KReN2 (P63/mmc), N migration by the vacancy mechanism, path: the easiest
functional: ML-r2SCAN on a learned potential's paths
diffusion barrier: 2.38 eV

tetragonal Ca₂CO (P4/mmm, No. 123), V_O migration, path: the easiest
functional: ML-r2SCAN on a learned potential's paths
diffusion barrier: 2.14 eV

orthorhombic NiPSe (Pmn2₁, No. 31), V_P migration, path: the easiest
functional: ML-r2SCAN on a learned potential's paths
diffusion barrier: 1.16 eV

monoclinic MgWO₄ (P2/c, No. 13), V_O migration, ion charge: -2, path: the easiest
functional: ML-r2SCAN on a learned potential's paths
diffusion barrier: 1.24 eV

monoclinic GaTaO₄ (C2/m, No. 12), V_O migration, ion charge: -2, path: the easiest
functional: ML-r2SCAN on a learned potential's paths
diffusion barrier: 0.81 eV

orthorhombic La₄SnBiN (Cmcm, No. 63), N hopping between interstitial positions, path: the easiest
functional: ML-r2SCAN on a learned potential's paths
diffusion barrier: 0.96 eV

monoclinic La₂Si₂O₇ (P2₁/c, No. 14), V_La migration, ion charge: 3, path: the easiest
functional: ML-r2SCAN on a learned potential's paths
diffusion barrier: 2.23 eV

MgSnP2 (I-42d), Mg migration by the vacancy mechanism, charge: 2, path: the easiest
functional: ML-HSE06 on a learned potential's paths
diffusion barrier: 1.01 eV

orthorhombic LiY₈Cu₃P₄O₈ (Aem2, No. 39), V_P migration, ion charge: 2, path: the easiest
functional: ML-r2SCAN on a learned potential's paths
diffusion barrier: 1.56 eV

orthorhombic Ho₃ReTa₇ (Cmcm, No. 63), Ta hopping between interstitial positions, path: the easiest
functional: ML-r2SCAN on a learned potential's paths
diffusion barrier: 0.49 eV

hexagonal Y₅Pd₃ (P6₃/mcm, No. 193), V_Y migration, path: the easiest
functional: ML-r2SCAN on a learned potential's paths
diffusion barrier: 0.56 eV

rhombohedral ZnInScO₄ (R3m, No. 160), V_O migration, ion charge: -2, path: the easiest
functional: ML-r2SCAN on a learned potential's paths
diffusion barrier: 1.09 eV